Estimates for ideal, clean interfaces

* Pm-3n Mo3Ge(100) on I4/mmm ZrH2(112): surrogate r2SCAN+rVV10 work of separation (WoS) 3.83 J m-2
* Cmcm HfTe5(010) on Fm-3m VH2(111): surrogate r2SCAN+rVV10 work of separation (WoS) 0.42 J m-2
* NiAl(110) on LaInO3(010) (orthorhombic perovskite structure): surrogate r2SCAN+rVV10 (remark: this method failed a lab check: a work of adhesion's change between two substrates) interfacial cleavage energy 2.4 J m-2
* V$_{3}$B$_{4}$(001) [Immm] deposited on InSb(110) [F-43m]: surrogate r2SCAN+rVV10 (remark: this method failed a lab check: work of separation) work of separation (WoS) 2.25 J m-2
* I4/m Hf5Te4(110) on I41/amd HfSiO4(110): surrogate r2SCAN+rVV10 (remark: this method failed a lab check: work of separation) work of separation (WoS) 0.66 J m-2
* Mg(0001) [P6$_{3}$/mmc] deposited on TiAlN$_{2}$(001) [P4/mmm] [rock salt (100)]: surrogate r2SCAN+rVV10 work of separation (WoS) 1.36 J m-2
* Os(10-11) [P6$_{3}$/mmc] deposited on ZnGeN$_{2}$(100) [Pna2$_{1}$]: surrogate r2SCAN+rVV10 (remark: this method failed a lab check: work of separation) work of separation (WoS) 3.31 J m-2
* Ba$_{5}$Ta$_{4}$O$_{15}$(0001) [P-3m1] deposited on AuBr(001) [P4$_{2}$/ncm]: surrogate r2SCAN+rVV10 work of separation (WoS) 0.27 J m-2
* Ho(0001) [P6$_{3}$/mmc] deposited on MoS$_{2}$(0001) [P6$_{3}$/mmc]: surrogate r2SCAN+rVV10 (remark: this method failed a lab check: work of separation) work of separation (WoS) 1.82 J m-2
* Ba$_{4}$Sb$_{2}$O(001) [I4/mmm] deposited on ZnGa$_{2}$S$_{4}$(100) [I-4]: surrogate r2SCAN+rVV10 work of separation (WoS) 0.56 J m-2
* TaNi$_{2}$(110) [I4/mmm] deposited on Ti$_{3}$O(0001) [P-31c]: surrogate r2SCAN+rVV10 work of separation (WoS) 4.71 J m-2
* CdSe(100) [F-43m] deposited on BaMg$_{2}$P$_{2}$(10-11) [P-3m1]: surrogate r2SCAN+rVV10 work of separation (WoS) 0.95 J m-2
* LiRhO$_{2}$(0001) [R-3m] deposited on B$_{6}$As(01-12) [R-3m]: surrogate r2SCAN+rVV10 work of separation (WoS) 2.08 J m-2
* P41212 Ti5Si4(001) on Pn-3m SiC2N4(100): surrogate r2SCAN+rVV10 (remark: this method failed a lab check: work of separation) work of separation (WoS) 2.21 J m-2
* P4/mcc NbTe4(110) on I41/amd ScVO4(101): surrogate r2SCAN+rVV10 (remark: this method failed a lab check: work of separation) work of separation (WoS) 0.38 J m-2
* Co$_{2}$FeSi(110) [Fm-3m] deposited on YPt$_{2}$(110) [Fd-3m]: surrogate r2SCAN+rVV10 work of separation (WoS) 3.48 J m-2